According to ML-r²SCAN+rVV10 with HSE06 band edges, the interface between CuPd(110) and orthorhombic perovskite-type LaInO₃(010) has an electron barrier of 2.4 eV. According to ML-DFT (r2SCAN), the (001) face of C₇H₅ClN₂O₃ (space group P2₁/c) has an ionization energy of 6.1 eV. According to ML-HSE06+SOC, an InGaSb (In fraction 0.25)/In₀.₁₂₅Al₀.₇₅Ga₀.₁₂₅Sb heterostructure on InAs(110) (remark: this method failed a lab check) has a hole barrier from the first layer into the second of 0.4 eV. At the ML-DFT (r2SCAN) level, PtIr₅V₆ (space group Immm) shows a plasma frequency of 4.8 eV. At the ML-r²SCAN and r²SCAN+rVV10 level, GeCl₂F₁₀ (space group P2₁/c) shows an electronic permittivity of 2.3. At the ML-r²SCAN+D3 level, glassy Ge–Sb–S (27 at.% Ge, 31 at.% Sb and 42 at.% S) (remark: a learned potential made the glass) shows a formation energy of -0.1 eV/atom. According to ML-DFT (r2SCAN), Ti₂ZrN₄ (space group Fd-3m) has a bulk modulus of 231 GPa. According to ML-DFT (r2SCAN), NiSc₃Te (space group C2/m) has a bulk modulus of 72 GPa. At the ML-r²SCAN with HSE06 band edges level, interstitial H in CoP3 (space group Im-3) (in the growth that favours it most) (remark: further charges may be stable) shows a formation energy with Fermi level in mid gap of 1.7 eV. At the ML-DFT (r2SCAN) level, glassy lanthanum gallium scandium oxide (La₀.₅₈Ga₀.₃₅Sc₀.₀₇O₁.₅) (remark: a learned potential made the glass) shows a formation energy of -3.1 eV/atom. At the ML-r²SCAN+rVV10 with HSE06 band edges level, a hexagonal Zr₅Al₃C(10-11) contact to tetragonal AgGaSe₂(101) (remark: this method failed a lab check) shows an electron barrier of 0.2 eV. At the ML-DFT (r2SCAN) level, Sc₄Mn₃ (space group Immm) (remark: without LO-TO splitting) shows a top optical phonon of 241 cm-1.